Machine-learning estimates, not calculations

1. tetragonal Nb5Si3(110)/cubic HfO2(110) interface: ML-estimated r2SCAN+rVV10 (remark: this method failed a lab check: work of separation) work of separation 2.13 J/m2
2. rock-salt NiO(100)/monoclinic HgCdO2(11-1) interface: ML-estimated r2SCAN+rVV10 work of separation 1.1 J/m2
3. R-3m PtCoO2(01-12) on Fm-3m Co(100): ML-estimated r2SCAN+rVV10 work of separation 3.22 J/m2
4. trigonal Co2AlSi2(01-11)/rhombohedral NaHoS2(0001) interface: ML-estimated r2SCAN+rVV10 (remark: this method failed a lab check: work of separation) work of separation 0.38 J/m2
5. fcc Ag(111)/cubic LaNi2(100) interface: ML-estimated r2SCAN+rVV10 work of separation 2.21 J/m2
6. rhombohedral HgIn(11-20)/α-V2C(010) interface: ML-estimated r2SCAN+rVV10 work of separation 2.51 J/m2
7. tetragonal WSi2(001)/oP10-CrB4(100) interface: ML-estimated r2SCAN+rVV10 work of separation 4.52 J/m2
8. orthorhombic Cu2SnTe3(010)/tetragonal CuInSe2(101) interface: ML-estimated r2SCAN+rVV10 (remark: this method failed a lab check: work of separation) work of separation 0.34 J/m2
9. orthorhombic Ag3Sn(001)/marcasite-type NiSb2(010) interface: ML-estimated r2SCAN+rVV10 work of separation 1.22 J/m2
10. cubic LaRu2(110)/orthorhombic BaTiO3(010) interface: ML-estimated r2SCAN+rVV10 (remark: this method failed a lab check: work of separation) work of separation 1.91 J/m2
11. tetragonal Ti5Si4(001)/B2 TiTc(110) interface: ML-estimated r2SCAN+rVV10 work of separation 3.84 J/m2
12. R32 Ni3S2(01-12) on P42/mnm GeO2(110): ML-estimated r2SCAN+rVV10 (remark: this method failed a lab check: work of separation) work of separation 1.22 J/m2
13. cubic Ba3SnO(111)/β′-TaRu(101) interface: ML-estimated r2SCAN+rVV10 work of separation 2.19 J/m2
14. P-3m1 Ta2C(10-10) on I41md TaP(001): ML-estimated r2SCAN+rVV10 work of separation 5.74 J/m2
15. interface between Sn(100) and TiSi2(111) (C54 structure): ML-estimated r2SCAN+rVV10 (remark: this method has passed no lab check, and failed one on pairs that react) work of separation 1.11 J/m2
16. cubic ScSe(100)/scheelite CaWO4(001) interface: ML-estimated r2SCAN+rVV10 (remark: this method failed a lab check: work of separation) work of separation 1.01 J/m2
17. orthorhombic Ni2Ge(001)/tetragonal CdZnTe2(112) [zincblende (110)] interface: ML-estimated r2SCAN+rVV10 (remark: this method failed a lab check: work of separation) work of separation 1.67 J/m2
18. trigonal Ta2C(01-11)/orthorhombic Ca2Ga2O5(010) interface: ML-estimated r2SCAN+rVV10 (remark: this method failed a lab check: work of separation) work of separation 2.63 J/m2
19. interface between La(001) and Ti5Si3(10−10) (Mn5Si3 type): ML-estimated r2SCAN+rVV10 (remark: this method has passed no lab check, and failed one on pairs that react) work of separation 2.42 J/m2
20. Immm Rb2PtS2(011) on P63mc GaN(10-10): ML-estimated r2SCAN+rVV10 work of separation 0.56 J/m2
21. hexagonal Mg(10-11)/β-W(111) interface: ML-estimated r2SCAN+rVV10 work of separation 3.26 J/m2
22. L12 HfIr3(100)/monoclinic TaSe3(001) interface: ML-estimated r2SCAN+rVV10 work of separation 2.48 J/m2
23. tetragonal Ta2Ni(211)/tetragonal Mn2Au(110) interface: ML-estimated r2SCAN+rVV10 work of separation 3.71 J/m2
24. α-V2C(110)/orthorhombic ScAlO3(001) interface: ML-estimated r2SCAN+rVV10 (remark: this method failed a lab check: work of separation) work of separation 2.6 J/m2
25. α-Ti3AlC2(0001)/6H SiC(0001)A interface: ML-estimated r2SCAN+rVV10 (remark: this method failed a lab check: work of separation) work of separation 5.19 J/m2
26. cubic BaO(100)/tetragonal ZnSnP2(110) interface: ML-estimated r2SCAN+rVV10 work of separation 0.78 J/m2
27. interface between Nb(110) and Mo2C(101) (ζ-Fe2N type): ML-estimated r2SCAN+rVV10 (remark: this method has passed no lab check, and failed one on pairs that react) work of separation 4.65 J/m2
28. Pb(001) on Al-ended Ti2AlC(0001) (211 MAX structure): ML-estimated r2SCAN+rVV10 (remark: this method has passed no lab check, and failed one on pairs that react) work of separation 1.16 J/m2
29. interface between Nb(110) and LaB6(111) (calcium hexaboride type): ML-estimated r2SCAN+rVV10 (remark: this method has passed no lab check, and failed one on pairs that react) work of separation 3.44 J/m2
30. Y(0001) on TiO2(001) (anatase structure): ML-estimated r2SCAN+rVV10 (remark: this method failed a lab check: a work of adhesion's change between two substrates) work of separation 2.84 J/m2
31. cubic Si(110)/trigonal MgO2H2(0001) interface: ML-estimated r2SCAN+rVV10 work of separation 0.32 J/m2
32. R-3m Ba3Nb2O8(01-12) on Fm-3m BaO(100): ML-estimated r2SCAN+rVV10 work of separation 0.61 J/m2